Estimated by a model fitted to DFT

hcp Er(0001) on orthorhombic CaTi2O4(001) | surrogate r2SCAN+rVV10 | work per unit area to separate the interface into two free surfaces 2.5 J/m²
cubic CaS(100) on rock-salt KH(110) | surrogate r2SCAN+rVV10 | work per unit area to separate the interface into two free surfaces 0.5 J/m²
rhombohedral MoB2(01-12) on L10 NbIr(110) | surrogate r2SCAN+rVV10 | work per unit area to separate the interface into two free surfaces 4.7 J/m²
rhombohedral LaAlO3(01-12) on tetragonal BaSe3(001) | surrogate r2SCAN+rVV10 | work per unit area to separate the interface into two free surfaces 0.9 J/m²
fcc Co(110) on cubic ScSb(100) | surrogate r2SCAN+rVV10 | work per unit area to separate the interface into two free surfaces 2.2 J/m²
B2 ErMg(111) on rhombohedral MnTiO3(0001) | surrogate r2SCAN+rVV10 (remark: this method failed a lab check: work of separation) | work per unit area to separate the interface into two free surfaces 2.9 J/m²
Fm-3m ScSb(100) on P6222 TaGe2(0001) | surrogate r2SCAN+rVV10 | work per unit area to separate the interface into two free surfaces 2 J/m²
rutile IrO2(110) on monoclinic AlNbO4(110) | surrogate r2SCAN+rVV10 (remark: this method failed a lab check: work of separation) | work per unit area to separate the interface into two free surfaces 1.5 J/m²
cubic GeTe(110) on β-ThCl4(001) | surrogate r2SCAN+rVV10 | work per unit area to separate the interface into two free surfaces 0.2 J/m²
cubic V3Sb(100) on rhombohedral NaLuS2(10-14) | surrogate r2SCAN+rVV10 (remark: this method failed a lab check: work of separation) | work per unit area to separate the interface into two free surfaces 1.2 J/m²
orthorhombic NiSi(111) on body-centered tetragonal In(101) | surrogate r2SCAN+rVV10 | work per unit area to separate the interface into two free surfaces 2.3 J/m²
orthorhombic Pd3B(110) on rhombohedral HgIn(01-12) | surrogate r2SCAN+rVV10 | work per unit area to separate the interface into two free surfaces 2.2 J/m²
Fd-3m ScNi2(111) on F-43m BeTe(110) | surrogate r2SCAN+rVV10 (remark: this method failed a lab check: work of separation) | work per unit area to separate the interface into two free surfaces 1.7 J/m²
Cmcm BaPd(111) on P63/mmc CuS(0001) | surrogate r2SCAN+rVV10 | work per unit area to separate the interface into two free surfaces 1.7 J/m²
tetragonal RuIn3(101) on ferroelectric orthorhombic ZrO2(110) | surrogate r2SCAN+rVV10 | work per unit area to separate the interface into two free surfaces 1.2 J/m²
Sc(0001) bonded to PdSi(111) | surrogate r2SCAN+rVV10 (remark: this method has passed no lab check, and failed one on pairs that react) | reversible work per unit area to separate the interface into two free surfaces 3.6 J/m²
tetragonal NbP(101) on cubic Pd3Sn(111) | surrogate r2SCAN+rVV10 | work per unit area to separate the interface into two free surfaces 2.7 J/m²
CsCl-type ThTe(111) on hexagonal Ta3AlC2(0001) | surrogate r2SCAN+rVV10 | work per unit area to separate the interface into two free surfaces 2.9 J/m²
Fd-3m SrPd2(111) on R-3m GeSb2Te4(0001) | surrogate r2SCAN+rVV10 (remark: this method failed a lab check: work of separation) | work per unit area to separate the interface into two free surfaces 1.3 J/m²
rhombohedral TiNb3O6(10-11) on tetragonal CuInS2(110) | surrogate r2SCAN+rVV10 | work per unit area to separate the interface into two free surfaces 1 J/m²
bcc Li(111) on cubic KMnF3(100) | surrogate r2SCAN+rVV10 (remark: this method failed a lab check: work of separation) | work per unit area to separate the interface into two free surfaces 1.9 J/m²
TiSi2(021) (Cmcm) on trigonal La2O3(01-11) | surrogate r2SCAN+rVV10 (remark: this method failed a lab check: work of separation) | work per unit area to separate the interface into two free surfaces 1.3 J/m²
rutile RuO2(110) on cubic TiRu(100) | surrogate r2SCAN+rVV10 | work per unit area to separate the interface into two free surfaces 6.5 J/m²
P-43m Cu3TaSe4(100) on R-3m NaYS2(10-14) | surrogate r2SCAN+rVV10 | work per unit area to separate the interface into two free surfaces 0.9 J/m²